Properties predicted by machine learning:

[ML-r2SCAN+rVV10] Fm-3m NiSi2(110) on Cc Cu2SnS3(010) (remark: this method failed a lab check): work of separation = 1.35 J/m²
[ML-r²SCAN] Co2Zn3 (I4/mmm), (112) surface: work function = 4.37 eV
[ML-r²SCAN] Rb₃SiH₇ (#127): formation energy = -0.26 eV per atom
[ML-r²SCAN] LiSn₃SiSe₄Br₃ (#173), (112̄0) facet: surface energy = 0.15 J/m²
[ML-HSE06] CaBi₂O₄ (#63): estimated band gap = 2.00 eV
[ML-r2SCAN+rVV10] CuZnGaSe₃ (#8): estimated band gap = 0.46 eV
[ML-r²SCAN] Ba4MnPa3O12 (Im-3m): shear modulus = 58 GPa
[ML-r²SCAN] ScNbB₄ (#191): plasma frequency = 4.62 eV
[ML-r2SCAN with HSE06 band edges] FeBi₃O₆ (#2), Bi interstitial (Biᵢ), under the most favorable growth conditions for the defect (remark: further charges may be stable): formation energy with Fermi level in mid gap = 2.50 eV
[ML-HSE06] Ba₅(BO₃)₃F (#148): electronic permittivity = 2.89
[ML-r²SCAN] Ca₆HfO₈ (#225), (210) facet: surface energy = 1.38 J/m²
[ML-r2SCAN+rVV10] Sc₂Te₃ (#43), (132) facet: ionization energy = 5.30 eV
[ML-r2SCAN+rVV10 with HSE06 band edges] rhenium(0001) in contact with polar orthorhombic hafnia-type hafnium oxide (210): electron barrier = 2.53 eV
[ML-r2SCAN+rVV10 with HSE06 band edges] P4₃2₁2 silica(001)/P1̄ magnesium pyrovanadate (001): valence offset (film less substrate) = -0.42 eV
[ML-r2SCAN+U] Ni₂CeO₄ (#12): estimated band gap = 1.24 eV
[ML-r2SCAN+rVV10 with HSE06 band edges] ordered SrSe₀.₂S₀.₈ (#12), missing Sr atom (VSr), under the most favorable growth conditions for the defect (remark: further charges may be stable): formation energy with Fermi level in mid gap = 1.36 eV
[ML-r2SCAN with HSE06 band edges] Er₂HfSeS₄ (#62), missing Se atom (VSe), under the most favorable growth conditions for the defect (remark: further charges may be stable): formation energy with Fermi level in mid gap = 0.82 eV
[ML-r2SCAN with HSE06 band edges] ScIr on c-BN(110) (remark: this method failed a lab check): electron barrier = 2.99 eV
[ML-r²SCAN] orthorhombic GdTiO₃, T = 300 K: isotopically pure lattice thermal conductivity = 6.0 W/(m K)
[ML-r2SCAN+rVV10] BaGaAlO4 (P4/nbm) (remark: without LO-TO splitting): highest zone-center phonon = 860 cm⁻¹
[ML-HSE06+D3] ScSbO₃ (#62): formation energy = -2.46 eV per atom
[ML-r2SCAN+rVV10] silver(111) in contact with La-ended lanthanum oxyorthosilicate (010) (remark: this method failed a lab check): work of separation = 0.69 J/m²
[ML-r2SCAN+rVV10] Li₂AgP (#216), (100) facet: surface energy = 0.84 J/m²
[ML-r2SCAN+rVV10] FrCeAgS₃ (#63), T = 300 K: isotopically pure lattice thermal conductivity = 1.78 W/(m K)